These calculated values have been blurred a little, so none is exact.

The value we adopt for the approximate HSE06 + SOC shift of the electron barrier of the Se_Si defect at film site 2 of Si/a-Ti₀.₅₀Si₀.₅₀ interface sample 1 (coordination environment: 5 Ti, 3 Si) is 0.11 eV.
According to approximate HSE06, the metastable transition level above valence band (+1/0) for the In-O pair (In_Ga–O_As) in gallium arsenide (GaAs) equals 0.82 eV.
Based on approximate HSE06, the binding energy (positive if they attract) (between neutral defects) for the Al-H pair (Al_Si–Hᵢ) in 4H-silicon carbide is estimated at about 3.21 eV.
As for C-vacancy-assisted migration of C-site O in cubic carbon (C) (Fd3̄m, No. 227, diamond-cubic, singly negative, unpaired electrons: 3) (remark: The lowest form's or the saddle's largest moves, in the smaller cell and then in HSE06, add up to over 0.8 Å, so HSE06's value is less sure; If the spin changes on the way, to 1 unpaired electrons, the barrier in r2SCAN could be as low as 4.81 eV; If the spin changes on the way, to 1 unpaired electrons, the barrier in HSE06 could be as low as 5.16 eV), the top of the highest hop in which the guest moves with approximate HSE06 comes out at about 5.63 eV.
This section concerns the N-Si pair (N_O–Si_Ga) in monoclinic IGZO (InGaZnO₄) (P2/m, No. 10, ordered alloy phase), whose binding energy (positive if they attract) (between neutral defects) in approximate HSE06 is 1.43 eV.
Approximate PBE0 transition level above valence band (-2/-3) for the Ge-Mg pair (Ge_Al–Mg_Al) in sapphire (alumina) (remark: some electrons of Ge_Al–Mg_Al(-3) may be the host's own): about 8.42 eV.
With exchange and correlation described by approximate r2SCAN (VASP, on a learned potential's structure, coarse mesh), the segregation energy per defect for the O-decorated (112̄3) grain boundary of Ru (interstitial site no. 1) is about -2.06 eV.
System: P solute in Rh at 800 K; functional: approximate r²SCAN; free energy of segregation to grain boundaries: about -1.4 eV.
The predicted binding energy (positive if they attract) (between neutral defects) for the vacancy-H pair (Va_Ga–Hᵢ) in gallium antimonide (GaSb), using approximate HSE06, is 1.7 eV.
